Na3SrCO7As (No. 4) / ML-HSE06 / ε∞: 2.44
MoAu/a-Al2O3 gate stack, with 2 interfacial O atoms per nm² / ML-r²SCAN (remark: a learned potential made the glass; this method failed a lab check) / gate electrode EWF: 4.92 eV
samarium–c-BN(001) interface / ML-r²SCAN / interfacial energy σ: 1.49 J/m^2
ordered Ge0.5Si0.5O2 (No. 82), O-on-Si antisite defect / ML-HSE06 (remark: further charges may be stable) / acceptor ionization energy (0/-): 3.93 eV
Ca3Al2Si3O12 (Ia-3d), N on Si's site / ML-HSE06 (remark: further charges may be stable) / acceptor ionization energy (0/-): 3.81 eV
CoNiKF6 (No. 149) / ML-HSE06 / ε∞: 2.13
hexagonal cadmium selenide (10-10)/tetragonal copper indium diselenide (110) heterojunction / ML-r2SCAN+rVV10 with HSE06 band edges / VBO (film − the substrate): -0.66 eV
V3Ni5Y(1 0 0) surface (No. 62) / ML-RPBE / DFT-RPBE adsorption energy E_ads of N: -1.50 eV
Al4BaO7(0 0 1) surface (No. 15), from the bulk band edges / ML-HSE06 / VBM depth below vacuum: 6.91 eV
YNdO3(1 1 1) surface (No. 113) / ML-r2SCAN+rVV10 (remark: 4f levels left out) / VBM depth below vacuum: 5.47 eV
Tl2Mg(CO3)2 (R-3) / ML-r2SCAN+rVV10 / E_form: -1.71 eV/atom
BiF5 (I4/m), Hf on Bi's site / ML-r2SCAN+rVV10 with HSE06 band edges (remark: further charges may be stable) / ε(+/0) − Ev: 1.22 eV